Formula, Symmetry, Case, Theory, Remark, Result
HfGa2 contact to diamond(001), -, -, ML-r²SCAN, -, interfacial energy 3.75 J/m²
Cs2CdCl3F, Immm, -, ML-HSE06, -, predicted energy gap 5.05 eV
"β-Al2O3/β-(Al0.375Ga0.625)2O3, strained to β-AlIn0.5Ga0.5O3 (010)", -, -, an ML model of a dielectric-dependent hybrid + SOC, this method failed a lab check, barrier height for holes going from β-Al2O3 to β-Al0.75Ga1.25O3 -0.18 eV
(H3O)2SO4·6H2O, Cc, -, ML-r2SCAN+rVV10, -, hole eff. mass 33 m_e
GaAs0.75Sb0.25/In0.3125Ga0.6875As0.125P0.875 on In0.6875Ga0.3125As(001), -, -, ML-HSE06 + SOC, this method failed a lab check, barrier height for holes going from GaAs0.75Sb0.25 to In0.3125Ga0.6875As0.125P0.875 0.39 eV
Sm2Ta2O2Se3, C2/m, "neutral missing tantalum atom (VTa), tantalum-rich environment", ML-r²SCAN, -, ΔEf 1.69 eV
SbIr2Pt2O12, I4/mmm, "neutral missing oxygen atom (VO), oxygen-rich environment", ML-r²SCAN, -, ΔEf 1.73 eV
KNaY2Ge2S9O24, P-1, -, ML-r2SCAN+rVV10, -, formation enthalpy -1.80 eV/atom
MgMoF8, Cm, -, ML-r2SCAN+rVV10, -, electron effective mass m* 12.9 m_e
GaCu3Au4, P4/mmm, (001) surface plane, ML-r²SCAN, -, E_ads of OH (r2SCAN) 0.10 eV
Mg4AlSbTe4, I-4, (101) surface, ML-r²SCAN, -, surface energy γ 0.47 J/m²
At5Al2P6, Pbam, -, ML-r²SCAN, -, predicted energy gap 0.52 eV
MgZrO3, R-3, -, ML-r2SCAN+rVV10, -, formation enthalpy -3.42 eV/atom
a-Pb22Ge18.7O59.3, -, -, ML-r²SCAN, a learned potential made the glass, zero-frequency dielectric constant 15.3
Ti21Mo7Ir8, Pmmm, -, ML-r²SCAN, -, formation enthalpy -0.59 eV/atom
Ni3Ge contact to β-Ga2O3(-201), -, -, ML-r²SCAN, -, interfacial energy 1.71 J/m²
Ca2Ag5As4Pd5, Amm2, -, ML-r²SCAN, -, predicted energy gap 0.00 eV
ScThN2, P4/mmm, -, ML-r²SCAN, -, bulk resistivity at room temperature 17.8 micro-ohm cm
Ag2ZrTe3, C2/m, -, ML-r²SCAN, -, r2SCAN-BTE orientationally averaged lattice thermal conductivity at 300 K in the isotopically pure limit 0.88 W/(m·K)
SnY12Co6, Im-3, -, ML-r²SCAN, -, G 30.7 GPa
Rb2ZnH4, Pnma, (001) surface, ML-r²SCAN, -, ionization potential 4.29 eV
Ag2HgGeTeS3, Cm, interstitial hydrogen (H_i), "an ML model of the study of a defect (r2SCAN+rVV10, against HSE06's band edges)", further charges may be stable, ΔEf of the defect at midgap under optimal growth conditions for its formation 0.92 eV
C5H7N2O3PZn, P21/c, -, ML-r2SCAN+rVV10, -, electron effective mass m* 7.0 m_e
P2_1/m HfSe3(001)/P4_2/mnm TiO2(100) heterojunction, -, -, ML-r2SCAN+rVV10 with HSE06 band edges, -, barrier height for holes going from HfSe3 to TiO2 2.47 eV